Q: What does ML-r2SCAN+rVV10 give for Na₂CuSb [Cmcm, orthorhombic]?
A: The P-wave velocity VP is 3.65 km/s.

Q: What does ML-r2SCAN give for CaCoIrP₂ [I4̄m2, tetragonal]?
A: The P-wave velocity VP is 5.48 km/s.

Task: estimate the ML-r2SCAN+rVV10 result for CrNbS₄ [P2/m, monoclinic].
Answer: P-wave velocity VP 4.25 km/s

Q: What does ML-r2SCAN give for Li₂CdSiSe₄ [P1̄, triclinic]?
A: The P-wave velocity VP is 3.59 km/s.